| formula | theory | interface energy E_int [J/m²] |
|---|---|---|
| PdGe on CdS(0001) | ML-r2SCAN | 0.86 |
| CoAl/AlGaN₂ (101̄0) | ML-r2SCAN | 1.99 |
| TiAl/AlN (0001̄) | ML-r2SCAN | 1.69 |
| YRh₅/ZnS (001) | ML-r2SCAN | -0.54 |
| Ni₃B/Si (001), with Al segregation | ML-r2SCAN | 0.13 |
| Pt₃Sn/Ge (110) | ML-r2SCAN | -0.26 |
| NbIr/In₂AsP (110) | ML-r2SCAN | 0.79 |
| RhO2 on CdSe(000-1) | ML-r2SCAN | -0.14 |